# Values estimated by a neural network (not simulated directly)

Calculations on In0.375Al0.625As0.5Sb0.5/In0.875Ga0.125As on InAs(001) with ML-HSE06 with spin–orbit coupling (remark: this method failed a lab check) yield a VBM of In0.375Al0.625As0.5Sb0.5 relative to In0.875Ga0.125As of 0.08 eV.

Calculations on GaAs/Ge0.96875Sn0.03125 on Si0.5Ge0.5(001) with ML-HSE06 with spin–orbit coupling (remark: this method failed a lab check) yield a VBM of GaAs relative to Ge0.96875Sn0.03125 of -0.66 eV.

Calculations on the junction between Zn0.0625Mg0.9375S and Hg0.0625Zn0.9375S0.5625Te0.4375, (001) orientation, at the in-plane lattice constant of ZnSe with ML-HSE06 with spin–orbit coupling (remark: this method failed a lab check) yield a VBM of Zn0.0625Mg0.9375S relative to Hg0.0625Zn0.9375S0.5625Te0.4375 of -2.06 eV.

With ML-HSE06 with spin–orbit coupling, we obtain for the junction between In0.125Al0.25Ga0.625Sb and In0.75Al0.25Sb, (001) orientation, at the in-plane lattice constant of GaSb (remark: this method failed a lab check) a VBM of In0.125Al0.25Ga0.625Sb relative to In0.75Al0.25Sb of -0.18 eV.

Calculations on the junction between MgSe0.4375Te0.5625 and In0.8125Ga0.1875As, (001) orientation, at the in-plane lattice constant of GaAs with ML-HSE06 with spin–orbit coupling (remark: this method failed a lab check) yield a VBM of MgSe0.4375Te0.5625 relative to In0.8125Ga0.1875As of -0.79 eV.

With ML-HSE06 with spin–orbit coupling, we obtain for Zn0.25Cd0.75Se/Cd0.125Mg0.875Se on GaSb(001) (remark: this method failed a lab check) a VBM of Zn0.25Cd0.75Se relative to Cd0.125Mg0.875Se of 0.64 eV.

With ML-HSE06 with spin–orbit coupling, we obtain for the junction between In0.5625Al0.4375As0.25P0.75 and Hg0.1875Cd0.0625Mg0.75Se, (001) orientation, at the in-plane lattice constant of GaAs0.75P0.25 (remark: this method failed a lab check) a VBM of In0.5625Al0.4375As0.25P0.75 relative to Hg0.1875Cd0.0625Mg0.75Se of 0.66 eV.

Calculations on the junction between In0.375Ga0.625As0.875Sb0.125 and In0.5625Ga0.4375Sb, (001) orientation, at the in-plane lattice constant of InP with ML-HSE06 with spin–orbit coupling (remark: this method failed a lab check) yield a VBM of In0.375Ga0.625As0.875Sb0.125 relative to In0.5625Ga0.4375Sb of -0.86 eV.

Calculations on the junction between Cd0.8125Mg0.1875S0.0625Te0.9375 and CdSe0.0625Te0.9375, (001) orientation, at the in-plane lattice constant of Zn0.125Cd0.875Te with ML-HSE06 with spin–orbit coupling (remark: this method failed a lab check) yield a VBM of Cd0.8125Mg0.1875S0.0625Te0.9375 relative to CdSe0.0625Te0.9375 of -0.13 eV.

Calculations on the junction between InP0.9375Sb0.0625 and Al0.75Ga0.25As0.9375Sb0.0625, (001) orientation, at the in-plane lattice constant of InP with ML-HSE06 with spin–orbit coupling (remark: this method failed a lab check) yield a VBM of InP0.9375Sb0.0625 relative to Al0.75Ga0.25As0.9375Sb0.0625 of -0.09 eV.

Calculations on the junction between In0.25Al0.375Ga0.375As and In0.375Ga0.625As, (001) orientation, at the in-plane lattice constant of InP with ML-HSE06 with spin–orbit coupling (remark: this method failed a lab check) yield a VBM of In0.25Al0.375Ga0.375As relative to In0.375Ga0.625As of -0.16 eV.

Calculations on the junction between Zn0.4375Mg0.5625S and Al0.125Ga0.875As0.9375Sb0.0625, (110) orientation, at the in-plane lattice constant of GaP with ML-HSE06 with spin–orbit coupling (remark: this method failed a lab check) yield a VBM of Zn0.4375Mg0.5625S relative to Al0.125Ga0.875As0.9375Sb0.0625 of -2.40 eV.

With ML-HSE06 with spin–orbit coupling, we obtain for MgS/Cd0.0625Mg0.9375Se on AlP(001) (remark: this method failed a lab check) a VBM of MgS relative to Cd0.0625Mg0.9375Se of -1.01 eV.

With ML-HSE06 with spin–orbit coupling, we obtain for the junction between Ge and Al0.5Ga0.5As, (001) orientation, at the in-plane lattice constant of Si0.75Ge0.25 (remark: this method failed a lab check) a VBM of Ge relative to Al0.5Ga0.5As of 0.91 eV.

Calculations on the junction between In0.8125Al0.1875Sb and In0.6875Ga0.3125Sb, (110) orientation, at the in-plane lattice constant of InP0.5625Sb0.4375 with ML-HSE06 with spin–orbit coupling (remark: this method failed a lab check) yield a VBM of In0.8125Al0.1875Sb relative to In0.6875Ga0.3125Sb of -0.04 eV.

Calculations on the junction between In0.5Al0.5As0.5Sb0.5 and In0.25Al0.75As0.5625Sb0.4375, (001) orientation, at the in-plane lattice constant of InAs with ML-HSE06 with spin–orbit coupling (remark: this method failed a lab check) yield a VBM of In0.5Al0.5As0.5Sb0.5 relative to In0.25Al0.75As0.5625Sb0.4375 of 0.07 eV.